- trigonal SrMnSeO$_6$ [P312, No. 149]: ML-r2SCAN+U shifted to the HSE06 gap n$_o$(589 nm) 2.11
- trigonal Sr$_2$Be$_{31}$Si$_2$ [P-3, No. 147]: ML-r2SCAN magnetic moment per atom 0.000 μB per atom